Neural-network predictions for real and hypothetical materials.

When a neutral In vacancy in Ba2InGa3Al4 (P-4m2) (In-rich) is calculated with ML-r2SCAN, the energy of formation with atoms fixed at their unrelaxed positions is 1.4 eV. When V_Bi⁰ in Bi₈Te₆Se₃S₃ (Pmc2₁, #26) (under bismuth-rich conditions) is calculated with ML-r2SCAN+rVV10, the energy of formation with atoms fixed at their unrelaxed positions is 3.1 eV.